Predictions of a model fitted to DFT for possibly hypothetical materials:

formula	space group	theory	result
orthorhombic TiLa₂O₅	-	ML-r²SCAN shifted to the HSE06 gap	Δn (long-wavelength limit) 0.019
Ta₃Hf₆TeO₇	R3̄m, rhombohedral	ML-r2SCAN meta-GGA	700–1350 nm absorption cross section per volume of a sphere in water in the small-particle limit 5.1 μm²/μm³
Cr3Rh2N	P4132	ML-r2SCAN meta-GGA	crystallographic density D_x 8.8 g/cm³
Ag₇Zn₄V₈LiBa₄O₃₂	P3̄, trigonal	ML-r2SCAN meta-GGA	effective longitudinal optical phonon frequency 41 meV
Nb₃HfBrN₂	P4₂/mcm, tetragonal	ML-r2SCAN meta-GGA	colour parameter L* 77
Cs2YCuSb2	P-4m2	ML-r²SCAN+rVV10	cohesive energy per atom 3.3 eV/atom
Nb₄N₃	I4/mmm, tetragonal	ML-r2SCAN meta-GGA	minimum principal-axis bare plasma energy ħω_p,min 4.5 eV
CaW2	P63/mmc	ML-r2SCAN meta-GGA	bulk modulus of elasticity 130 GPa